Approximate values from a learned model for possibly hypothetical materials (not simulated directly):

[ML-r2SCAN meta-GGA] GaPt2Pd5 (space group Pbam): real part of the dielectric constant at a wavelength of 633 nm = -15.0
[ML-r2SCAN meta-GGA] Nb2Cr2C3 (space group Cmcm): real part of the dielectric constant at a wavelength of 633 nm = 2.2
[ML-r2SCAN meta-GGA] Zn2AuSc5 (space group I4/mcm): real part of the dielectric constant at a wavelength of 633 nm = -6.7
[ML-r2SCAN meta-GGA] BaScBe3Ga2Au5 (space group P31m): real part of the dielectric constant at a wavelength of 633 nm = -4.2
[ML-r2SCAN meta-GGA] InPdY (space group P-62m): real part of the dielectric constant at a wavelength of 633 nm = 1.2
[ML-r2SCAN meta-GGA] Ta4Sc3SiN8 (space group R-3m): real part of the dielectric constant at a wavelength of 633 nm = -11.8
[ML-r2SCAN meta-GGA] Sr3Al2In3 (space group I4/m): real part of the dielectric constant at a wavelength of 633 nm = -1.3
[ML-r2SCAN meta-GGA] La3Co4Sn13 (space group Pm-3n): real part of the dielectric constant at a wavelength of 633 nm = 1.9
[ML-r2SCAN meta-GGA] Ag6Cu5Pd (space group Immm): real part of the dielectric constant at a wavelength of 633 nm = -11.5
[ML-r2SCAN meta-GGA] Pt5Pd5Mo2 (space group C2/m): real part of the dielectric constant at a wavelength of 633 nm = -13.7
[ML-r2SCAN meta-GGA] Y8Ni2Rh (space group C2/m): real part of the dielectric constant at a wavelength of 633 nm = -1.1
[ML-r2SCAN meta-GGA] Co5GaHf4 (space group P4/mmm): real part of the dielectric constant at a wavelength of 633 nm = 12.1
[ML-r2SCAN meta-GGA] MgIr5Ga (space group P4/mmm): real part of the dielectric constant at a wavelength of 633 nm = -13.8
[ML-r2SCAN meta-GGA] MnCoRhGa (space group Pnma): real part of the dielectric constant at a wavelength of 633 nm = 6.4
[ML-r2SCAN meta-GGA] RuZrY (space group P-62m): real part of the dielectric constant at a wavelength of 633 nm = 5.1
[ML-r2SCAN meta-GGA] Ga2Ir2YLa (space group P-3m1): real part of the dielectric constant at a wavelength of 633 nm = -2.7
[ML-r2SCAN meta-GGA] Mg2RhCuSn4 (space group Amm2): real part of the dielectric constant at a wavelength of 633 nm = -4.0
[ML-r2SCAN meta-GGA] Zn2Pd3Mo (space group P4/mmm): real part of the dielectric constant at a wavelength of 633 nm = -5.3
[ML-r2SCAN meta-GGA] In4Zr2ZnLa (space group Cmcm): real part of the dielectric constant at a wavelength of 633 nm = 3.2
[ML-r2SCAN meta-GGA] Ni4NbY2Ge3 (space group P2/m): real part of the dielectric constant at a wavelength of 633 nm = 2.5
[ML-r2SCAN meta-GGA] Al3Sn (space group Pm-3m): real part of the dielectric constant at a wavelength of 633 nm = -47.6
[ML-r2SCAN meta-GGA] MgV (space group Cmcm): real part of the dielectric constant at a wavelength of 633 nm = 1.3
[ML-r2SCAN meta-GGA] OSrIn2 (space group Fm-3m): real part of the dielectric constant at a wavelength of 633 nm = -10.2
[ML-r2SCAN meta-GGA] Ga2YIrBa (space group P4/mmm): real part of the dielectric constant at a wavelength of 633 nm = 8.3